According to ML-r²SCAN, the (100) face of Au₂CuMg (P4/mmm) has a specific surface energy of 1.17 J m-2.